Values estimated by a neural network for real and hypothetical materials (not simulated directly):

Crystal  Symmetry  Method  CBM effective mass [m_e]
NiH28C24N16  #2  ML-r2SCAN+rVV10  13
CsFeH2OsBr10  P-1  ML-r2SCAN+U+rVV10  8
Co18Au3Cl34F17  #5  ML-r2SCAN+U+rVV10  16
RbGdTe2  #166  ML-r2SCAN+rVV10  0.6
Si2Sn2WO8  P3221  ML-r2SCAN+rVV10  2.7
Sc7In2Sb7Te21S3  #150  ML-r2SCAN+rVV10  0.5
Rb3InBr6  P42/m  ML-r2SCAN+rVV10  0.6
KTeSiN  #57  ML-DFT-r2SCAN  0.5
Hf2MnTl2Mo3Se15  P-1  ML-r2SCAN+rVV10  2.4
Ga3AsSe3  #31  ML-r2SCAN+rVV10  0.15
C10H14MnN8O2  #2  ML-r2SCAN+rVV10  8
Pb3Cr2Sn(PO4)6  #1  ML-r2SCAN+U  11
C16H8Cl2Bi2O2S2  #2  ML-r2SCAN+rVV10  3
YLi(CO3)2  C2/c  ML-DFT-r2SCAN  1.8
LiCdVO4  #63  ML-r2SCAN+U  3
Pb7Sb2F20  #12  ML-r2SCAN+rVV10  1.4
SrBeCoF6  #163  ML-r2SCAN+U  48
SrBa3Te4  I4/mmm  ML-r2SCAN+rVV10  0.4
Ag2TcBr6  #148  ML-r2SCAN+rVV10  2.6
MgAlSbTe  #160  ML-r2SCAN+rVV10  0.3
SrCe2Se4  #122  ML-r2SCAN+rVV10  12
MgHgZn2Se4  #121  ML-r2SCAN+rVV10  0.13
Mg6Be4Si2Ni3O20  Cmmm  ML-DFT-r2SCAN  2.4
NbTi11O20  #196  ML-r2SCAN+U  7